Estimates for ideal, clean interfaces

## YZn(110) [Pm-3m]/silver hexafluoroantimonate (110) [Ia-3] interface
ML-estimated r2SCAN+rVV10 results
remark: this method failed a lab check: work of separation
work of separation: 4.6 J/m²

## P4/mmm FePt(001) on Ia-3 AgSbF6(110)
ML-estimated r2SCAN+rVV10 results
remark: this method failed a lab check: work of separation
work of separation: 1.6 J/m²

## gold(110) [Fm-3m]/palladium(110) [Fm-3m] interface
ML-estimated r2SCAN+rVV10 results
work of separation: 3.1 J/m²

## NdPt2(110) [Fd-3m]/Nb4AlC3(0001) [P63/mmc] interface
ML-estimated r2SCAN+rVV10 results
work of separation: 4 J/m²

## Fd-3m LaNi2(110) on Cmc21 Si2N2O(110)
ML-estimated r2SCAN+rVV10 results
remark: this method failed a lab check: work of separation
work of separation: 2.9 J/m²

## palladium monogermanide (011) [Pnma]/yttrium disilicide (001) [I41/amd] interface
ML-estimated r2SCAN+rVV10 results
work of separation: 1.8 J/m²

## scandium digermanide (021) [Cmcm]/RbHoSe2(10-14) [R-3m] interface
ML-estimated r2SCAN+rVV10 results
remark: this method failed a lab check: work of separation
work of separation: 0.6 J/m²

## Fm-3m Cs2SnCl6(100) on P4/nmm WO3(001)
ML-estimated r2SCAN+rVV10 results
work of separation: 0.2 J/m²

## LiZn(110) [Fd-3m]/strontium chloride (111) [Fm-3m] interface
ML-estimated r2SCAN+rVV10 results
remark: this method failed a lab check: work of separation
work of separation: 0.3 J/m²

## bismuth(0001) [R-3m]/TiGa3(101) [I4/mmm] interface
ML-estimated r2SCAN+rVV10 results
work of separation: 1 J/m²

## P42/m La2Pd2O5(100) on Fm-3m CaF2(111)
ML-estimated r2SCAN+rVV10 results
work of separation: 0.7 J/m²

## indium antimonide (110) [F-43m]/copper germanium selenide (010) [Cc] interface
ML-estimated r2SCAN+rVV10 results
work of separation: 0.6 J/m²

## Pa-3 CuS2(110) on Immm Nb3B4(001)
ML-estimated r2SCAN+rVV10 results
work of separation: 3.8 J/m²

## tantalum nitride (100) [Fm-3m]/CoGa3(001) [P42/mnm] interface
ML-estimated r2SCAN+rVV10 results
work of separation: 2.5 J/m²

## P-3m1 CaZn2As2(10-11) on Fd-3m CoAl2O4(100)
ML-estimated r2SCAN+rVV10 results
work of separation: 1.4 J/m²

## palladium monogermanide (011) [Pnma]/gold(100) [Fm-3m] interface
ML-estimated r2SCAN+rVV10 results
work of separation: 2.3 J/m²

## HfRu(100) [Pm-3m]/iridium(111) [Fm-3m] interface
ML-estimated r2SCAN+rVV10 results
work of separation: 5.9 J/m²

## P4/mmm FePt(001) on R-3c Ni3C(11-23)
ML-estimated r2SCAN+rVV10 results
work of separation: 4.6 J/m²

## Cr5B3(101) [I4/mcm]/molybdenum diphosphide (021) [Cmc21] interface
ML-estimated r2SCAN+rVV10 results
work of separation: 3.7 J/m²

## Cu3Al(100) [Pmmn]/yttrium oxyfluoride (0001) [R-3m] interface
ML-estimated r2SCAN+rVV10 results
remark: this method failed a lab check: work of separation
work of separation: 0.5 J/m²

## germanium(100) [Fd-3m]/sodium yttrium sulfide (0001) [R-3m] interface
ML-estimated r2SCAN+rVV10 results
work of separation: 0.4 J/m²

## tantalum disulfide (0001) [P63/mmc]/tellurium(10-10) [P3121] interface
ML-estimated r2SCAN+rVV10 results
remark: this method failed a lab check: work of separation
work of separation: 0.4 J/m²

## Ru2Si(001) [Pnma]/niobium carbide (100) [Fm-3m] interface
ML-estimated r2SCAN+rVV10 results
work of separation: 3 J/m²

## Pm-3m ScAl3(100) on I-4 Cu2ZnSnSe4(100)
ML-estimated r2SCAN+rVV10 results
remark: this method failed a lab check: work of separation
work of separation: 1.7 J/m²

## yttrium dodecaboride (110) [Fm-3m]/tribarium silicate (112) [I4/mcm] interface
ML-estimated r2SCAN+rVV10 results
remark: this method failed a lab check: work of separation
work of separation: 1.3 J/m²

## Zr3GeO8(001) [I-42m]/Ba2ZnSb2(010) [Ibam] interface
ML-estimated r2SCAN+rVV10 results
work of separation: 0.8 J/m²

## Ti2GaN(0001) [P63/mmc]/niobium diarsenide (10-1) [C2/m] interface
ML-estimated r2SCAN+rVV10 results
work of separation: 3.4 J/m²

## HoRh(110) [Pm-3m]/zirconium dihydride (101) [I4/mmm] interface
ML-estimated r2SCAN+rVV10 results
work of separation: 2.2 J/m²

## copper(110) [Fm-3m]/holmium monosulfide (100) [Fm-3m] interface
ML-estimated r2SCAN+rVV10 results
work of separation: 1.8 J/m²

## cobalt distannide (100) [I4/mcm]/scandium monoselenide (100) [Fm-3m] interface
ML-estimated r2SCAN+rVV10 results
work of separation: 1.2 J/m²

## NbRu(101) [P4/mmm]/protactinium nitride (100) [Fm-3m] interface
ML-estimated r2SCAN+rVV10 results
work of separation: 3.3 J/m²

## distrontium silicide (100) [Pnma]/molybdenum ditelluride (0001) [P63/mmc] interface
ML-estimated r2SCAN+rVV10 results
work of separation: 0.6 J/m²